Estimates for ideal, clean interfaces

ML-estimated r2SCAN+rVV10 run on LaAsTe(001) [Pnma] on top of CuAlO₂(01-12) [R-3m] finished: work of separation = 0.69 J/m²
ML-estimated r2SCAN+rVV10 run on interface between CoAl(110) and quartz-type SiO₂(0001) (remark: this method failed a lab check: a work of adhesion's change between two substrates) finished: work of separation = 0.24 J/m²
ML-estimated r2SCAN+rVV10 run on K₂SnCl₆(110) [Fm-3m] on top of Sr₂SnS₄(010) [Ama2] finished: work of separation = 0.31 J/m²
ML-estimated r2SCAN+rVV10 run on InGaP₂(001) [P-4m2] [zincblende (100)] on top of Gd₃BiO₃(100) [C2/m] finished: work of separation = 1.05 J/m²
ML-estimated r2SCAN+rVV10 run on RuAl(110) [Pm-3m] on top of Tl(10-11) [P6₃/mmc] finished: work of separation = 2.08 J/m²
ML-estimated r2SCAN+rVV10 run on Cmc21 MoP2(010) on I4/mcm SrS2(001) (remark: this method failed a lab check: work of separation) finished: work of separation = 1.15 J/m²
ML-estimated r2SCAN+rVV10 run on TaIr₃(110) [Pm-3m] on top of SiTe₂(01-11) [P-3m1] finished: work of separation = 3.66 J/m²
ML-estimated r2SCAN+rVV10 run on Fe(110) [Im-3m] on top of NiSi(011) [Pnma] finished: work of separation = 3.76 J/m²
ML-estimated r2SCAN+rVV10 run on Fm-3m PbSe(100) on C2/m Sc2Si2O7(110) finished: work of separation = 0.37 J/m²
ML-estimated r2SCAN+rVV10 run on interface between TiAl(101) and Ca-terminated CaZrO₃(010) (remark: this method failed a lab check: a work of adhesion's change between two substrates) finished: work of separation = 1.44 J/m²
ML-estimated r2SCAN+rVV10 run on GeO₂(100) [P4₂/mnm] on top of BeO₂H₂(001) [P2₁2₁2₁] finished: work of separation = 1.39 J/m²
ML-estimated r2SCAN+rVV10 run on Fm-3m InTe(100) on P63/mmc Co(0001) finished: work of separation = 1.69 J/m²
ML-estimated r2SCAN+rVV10 run on I41/amd Mo2N(101) on P4/mbm KAlF4(102) (remark: this method failed a lab check: work of separation) finished: work of separation = 0.57 J/m²
ML-estimated r2SCAN+rVV10 run on Ir(111) [Fm-3m] on top of Ta₂C(01-11) [P-3m1] finished: work of separation = 5.06 J/m²
ML-estimated r2SCAN+rVV10 run on Pnma Cr3C2(001) on F-43m CuI(100) (remark: this method failed a lab check: work of separation) finished: work of separation = 1.14 J/m²
ML-estimated r2SCAN+rVV10 run on YScO₃(100) [Pnma] on top of LaTaO₄(100) [P2₁/c] finished: work of separation = 1.54 J/m²
ML-estimated r2SCAN+rVV10 run on ThTe(111) [Pm-3m] on top of CuAl₂(101) [I4/mcm] finished: work of separation = 2.24 J/m²
ML-estimated r2SCAN+rVV10 run on interface between Os(0001) and Sb₂O₃(100) (remark: this method failed a lab check: a work of adhesion's change between two substrates) finished: work of separation = 0.77 J/m²
ML-estimated r2SCAN+rVV10 run on Pm-3m MgPd(100) on Ama2 Sr2SnS4(100) (remark: this method failed a lab check: work of separation) finished: work of separation = 1.11 J/m²
ML-estimated r2SCAN+rVV10 run on ZrGeTe₄(010) [Cmc2₁] on top of GaP(100) [F-43m] finished: work of separation = 0.3 J/m²
ML-estimated r2SCAN+rVV10 run on InP(110) [F-43m] on top of K₃As(0001) [P6₃/mmc] finished: work of separation = 0.53 J/m²
ML-estimated r2SCAN+rVV10 run on Cr₃C₂(100) [Pnma] on top of LaPt₂(100) [Fd-3m] finished: work of separation = 3.28 J/m²
ML-estimated r2SCAN+rVV10 run on Rh(110) [Fm-3m] on top of NiAs(10-10) [P6₃/mmc] finished: work of separation = 3.59 J/m²
ML-estimated r2SCAN+rVV10 run on NdMg₂(111) [Fd-3m] on top of Nb₃Au(111) [Pm-3n] finished: work of separation = 2.82 J/m²
ML-estimated r2SCAN+rVV10 run on P63/mmc CuS(0001) on Fm-3m Rh(110) finished: work of separation = 2.75 J/m²
ML-estimated r2SCAN+rVV10 run on Fd-3m ZrMo2(100) on R-3m PtCoO2(0001) finished: work of separation = 6.41 J/m²
ML-estimated r2SCAN+rVV10 run on LaOCl(001) [P4/nmm] on top of InGaO₃(11-20) [P6₃/mmc] finished: work of separation = 0.67 J/m²
ML-estimated r2SCAN+rVV10 run on Ta₂N(11-2-1) [P-31m] on top of TaRu(110) [P4/mmm] finished: work of separation = 4.62 J/m²
ML-estimated r2SCAN+rVV10 run on Ti₂C(111) [Fd-3m] on top of Ti(10-11) [P6₃/mmc] finished: work of separation = 5.18 J/m²
ML-estimated r2SCAN+rVV10 run on Ni(100) [Fm-3m] on top of Cu₂CdSnS₄(001) [I-42m] (remark: this method failed a lab check: work of separation) finished: work of separation = 2.51 J/m²
ML-estimated r2SCAN+rVV10 run on Cs₂PbCl₆(100) [Fm-3m] on top of RbCaF₃(100) [Pm-3m] finished: work of separation = 0.19 J/m²
ML-estimated r2SCAN+rVV10 run on ScPdSb(110) [F-43m] on top of Ga₂Se₃(010) [Cc] finished: work of separation = 1.17 J/m²